Surrogate-model predictions

formula  functional  remark  W_sep [J m-2]
Fd-3m Pd13Te3(100) on Fm-3m BaSe(100)  estimated r²SCAN+rVV10  this method failed a lab check: work of separation  1.23
film of hexagonal Ta3AlC2(0001) on cubic ZrMo2(111)  estimated r²SCAN+rVV10  -  6.24
film of tetragonal AlInAs2(001) [zincblende (100)] on hexagonal CuScO2(11-20)  estimated r²SCAN+rVV10  -  1.06
Fm-3m Ag(111) on Pm-3m LiTl(110)  estimated r²SCAN+rVV10  -  1.5
film of tetragonal WO3(001) on cubic YN(100)  estimated r²SCAN+rVV10  -  0.92
RuAl(110)/MgO(110) (rock salt type) interface  estimated r²SCAN+rVV10  this method failed a lab check: a work of adhesion's change between two substrates  2.2
I4/mcm CuAl2(110) on I-43d Y2C3(110)  estimated r²SCAN+rVV10  -  2.2
film of rhombohedral LaCuO3(01-12) on cubic LaAlO3(100)  estimated r²SCAN+rVV10  this method failed a lab check: work of separation  3.17
film of rhombohedral Ni3S2(01-12) on orthorhombic MoO3(100)  estimated r²SCAN+rVV10  this method failed a lab check: work of separation  1.49
film of C49 ZrSi2(021) on tetragonal Cr5B3(101)  estimated r²SCAN+rVV10  -  4.22
film of tetragonal TiGa3(112) on ferroelectric orthorhombic ZrO2(110)  estimated r²SCAN+rVV10  this method failed a lab check: work of separation  1.54
film of hcp Er(0001) on hexagonal WS2(0001)  estimated r²SCAN+rVV10  this method failed a lab check: work of separation  1.65
film of tetragonal Ba4As2O(001) on tetragonal ZnP2(001)  estimated r²SCAN+rVV10  -  1.05
Pm-3m Ca3BiN(110) on P213 ZrOS(110)  estimated r²SCAN+rVV10  -  1.41
Fm-3m Co2FeGa(111) on Pnma Sr2Ge(100)  estimated r²SCAN+rVV10  this method failed a lab check: work of separation  2.06
film of tetragonal CuAl2(101) on rhombohedral Sb2Te3(0001)  estimated r²SCAN+rVV10  this method failed a lab check: work of separation  0.63
Pnma PtSi(011) on Pc Ag2ZnSiO4(010)  estimated r²SCAN+rVV10  this method failed a lab check: work of separation  2.41
film of C15 MgCu2(110) on rhombohedral Ba2NF(0001)  estimated r²SCAN+rVV10  this method failed a lab check: work of separation  1.02
Pm-3m LaPd3(110) on P4mm BaTiO3(100)  estimated r²SCAN+rVV10  this method failed a lab check: work of separation  1.99
film of antifluorite Rh2P(111) on rhombohedral Sr2NI(0001)  estimated r²SCAN+rVV10  this method failed a lab check: work of separation  0.43
film of cubic RuAl(110) on trigonal CaMg2N2(0001)  estimated r²SCAN+rVV10  this method failed a lab check: work of separation  1.64
film of hexagonal Co(0001) on cubic BaNbO3(111)  estimated r²SCAN+rVV10  -  3.18
film of A15 Nb3Te(111) on hexagonal Sr(10-10)  estimated r²SCAN+rVV10  -  1.73
film of tetragonal Cr5B3(112) on monoclinic As2Te3(001)  estimated r²SCAN+rVV10  this method failed a lab check: work of separation  3.11